Estimates, from a fitted model

For each compound: ML-estimated direct band gap [electron-volts]; ML-estimated atomic volume Ω [Å^3]; ML-estimated modulus of elasticity [GPa]; ML-estimated formation energy [eV/at.]; ML-estimated melting point [K]
SrSm2IrO6 is 0.98 13.53 144 -2.83 1972
BaFe4P12 is 0.49 14.52 270 -0.55 1531
ErPdSe2I3Cl6 is 2.18 31.0 17.2 -0.94 545
Al₃CuIr₃GaO₁₄ is 1.12 9.94 235 -1.85 1570
Ge₀.₉Sn₀.₁S is 1.54 21.6 47.6 -0.35 817
Cs₅Li₇Cl₁₂ is 7.80 26.3 26.4 -2.22 783
MnTa₄O₈ is 0.66 11.82 211 -2.65 1997
ZnTeO₄ (P2/c) is 3.31 11.11 184 -1.39 1356
PbS₀.₈₈Se₀.₁₂ is 0.74 26.5 71 -0.49 1281
CsSrSbS₄ is 3.05 30.4 25.9 -1.20 1023
Br₅Ge₂N is 3.95 31.2 16.4 -0.61 388
DyCuO₃ is 1.60 11.79 175 -2.32 1734
Ba₃SrSi₂O₈ is 6.62 15.43 107 -3.38 2047
SnNCl (R-3m) is 3.50 18.78 71 -0.52 1040
PbBr₄ is 2.24 36.1 12.8 -0.56 394
TlLaCuS₃ is 2.15 23.6 57 -1.28 1147
Cs₂AgGaBr₁.₁₃I₄.₈₇ is 2.02 40.5 16.7 -1.13 675
HfNa2O3 is 5.96 12.51 141 -2.91 1939
Na₅SrReO₇ is 3.15 12.68 94 -2.08 1328
GaP₀.₉₈Bi₀.₀₂ is 2.26 20.5 132 -0.50 1565
RbCu₃Bi₂Se₅ is 0.80 24.9 45.1 -0.46 936
Al₀.₀₃Ga₁.₉₇O₃ is 5.18 10.42 224 -2.28 1950
CaZn3Ti4O12 is 3.84 10.43 247 -2.89 1752
Al₁.₉In₀.₁O₃ (C2/m) is 7.11 9.41 302 -3.37 2125
(BH₃OH₃)₃Bi₂I₉ is 2.56 19.81 13.4 -0.46 456
PdNCl is 1.79 18.10 42.6 -0.05 698
Cs2LiBiCl6 is 4.42 30.3 26.2 -1.77 830
RuSi₂ is 1.04 13.81 274 -0.50 1839
ZnBi1.3Rh0.7O4 is 2.23 13.29 110 -1.33 1390
AlP0.963Sn0.037 is 2.41 20.7 116 -0.76 2083
K₂OsI₆ is 0.75 38.2 14.5 -0.74 693
AgIn₀.₈₃Sn₀.₁₇O₂ is 2.67 14.38 94 -1.24 1468